Approximate values: calculated results with some random noise added.

Approximate r2SCAN+rVV10 with HSE06 band edges predicts the valence band offset E<sub>v</sub>(WSe<sub>2</sub>) − E<sub>v</sub>(ZrS<sub>2</sub>) for ZrS2 on WSe2 (remark: this method failed a lab check: barrier for holes) to be 2.15 eV.
When diffusion of Ga-site B via Ga vacancies in wurtzite GaN (P6<sub>3</sub>mc, hexagonal, charge state -3) is treated with approximate r²SCAN, the migration energy (E<sub>m</sub>) for three-dimensional transport is about 1.9 eV.
Next is diffusion of In-site Sn via In vacancies in bixbyite In<sub>2</sub>O<sub>3</sub> (Ia-3, cubic, charge state -2), where approximate r²SCAN puts the migration energy (E<sub>m</sub>) for three-dimensional transport at 2.34 eV.
The migration energy (E<sub>m</sub>) for three-dimensional transport for Ru migration by the vacancy mechanism in Ir (Fm-3m, fcc, on Ir's site, paired with a vacancy of Ir), according to approximate r²SCAN, is about 2.8 eV.
The approximate HSE06 value of the binding energy E<sub>b</sub> (energy released on pairing) for E<sub>F</sub> at midgap for the Y–N complex (Y<sub>Al</sub>–N<sub>i</sub>) in 2H-AlN is about 0.78 eV.
When a TiAl<sub>3</sub> (101)/Zr<sub>2</sub>Si (211) stack is treated with approximate r2SCAN+rVV10, the work of interfacial separation is about 3.87 J/m².
Approximate r²SCAN W<sub>sep</sub> (unrelaxed) for Ca3Ru on amorphous SiO2 (remark: a learned potential made the glass): 2.7 J/m².
Applied to MoSi<sub>2</sub> in contact with Si (111), with Be segregated at the interface (remark: this method failed its lab check), approximate r2SCAN with HSE06 band edges gives the electron injection barrier as 0.78 eV.
We report the approximate r2SCAN+rVV10 with HSE06 band edges conduction band offset E<sub>c</sub>(HfO<sub>2</sub>) − E<sub>c</sub>(Bi<sub>12</sub>SiO<sub>20</sub>) for Bi<sub>12</sub>SiO<sub>20</sub> (100) with a HfO<sub>2</sub> (001) [Pbca] overlayer as about 1.7 eV.
If approximate HSE06 is used for the Si–Si complex (Si<sub>Ga</sub>–Si<sub>Ga</sub>) in CuAu-type In<sub>0.5</sub>Ga<sub>0.5</sub>As (modeled as an ordered alloy) (remark: Si_Ga–Si_Ga(+2) can rearrange into a lower defect), the resulting binding energy E<sub>b</sub> (energy released on pairing) for Si<sub>Ga</sub><sup>•</sup> + Si<sub>Ga</sub><sup>•</sup> ⇌ (Si<sub>Ga</sub>–Si<sub>Ga</sub>)<sup>••</sup> is about -0.58 eV.
We consider interstitial H diffusion in C54 TiSi<sub>2</sub> (Fddd, orthorhombic), for which the approximate r²SCAN E<sub>m</sub> (3D, upper bound) is about 0.30 eV.
In the approximate r²SCAN description of diffusion of W-site Ti via W vacancies in bcc W (Im-3m, cubic), the diffusion activation energy is about 5.21 eV.
Turning to C on O's site next to Y on Al's site in alpha-Al2O3 (R-3c) (remark: C_O–Y_Al(-2) has rearranged away from the named sites), the approximate HSE06 binding energy E<sub>b</sub> (energy released on pairing) for C<sub>O</sub>′′ + Y<sub>Al</sub><sup>×</sup> ⇌ (C<sub>O</sub>–Y<sub>Al</sub>)′′ amounts to 0.70 eV.
Note on interstitial S diffusion in ordered zinc-blende In<sub>0.5</sub>Ga<sub>0.5</sub>As (P-4m2, tetragonal, charge state 0): E<sub>m</sub> (3D, upper bound) with approximate r²SCAN is about 1.02 eV.
The short answer is that the approximate HSE06 change in the band discontinuities ΔE<sub>v</sub> and ΔE<sub>c</sub> (InAs minus GaSb) for Sc replacing Ga at the interface between InAs and the GaSb(001) substrate (incorporated dose: 1.33x10^14 at/cm2) is about 0.0 eV.
[approximate HSE06] The change in the band offsets of Si<sub>0.75</sub>Ge<sub>0.25</sub> relative to Si for N in place of Ge or Si at the interface of Si0.75Ge0.25 on Si(001) (1.69×10¹⁴ per cm²) (remark: another sort of site lies lower; the alloy is an ordered stand-in; a nearly equal site gives another shift) is 0.1 eV.
